Machine-learning estimates, not calculations

Within ML-r2SCAN+rVV10, a Pm-3m YbIn(111)/Im-3m Nb(111) stack is found to have an ideal work of separation of 2.77 J/m2.

Within ML-r2SCAN+rVV10, C2/m NbAs2(001) on P-43m Cu3TaSe4(110) (remark: this method failed a lab check: work of separation) is found to have an ideal work of separation of 1.14 J/m2.

Within ML-r2SCAN+rVV10, Ba(110) on top of OsO2(101) (remark: this method has passed no lab check, and failed one on pairs that react) is found to have an ideal work of separation of 2.42 J/m2.

a P63/mcm Zr5Al3C(0001)/P63mc CdSe(0001)A stack was studied in ML-r2SCAN+rVV10 (remark: this method failed a lab check: work of separation), where its ideal work of separation equals 1.95 J/m2.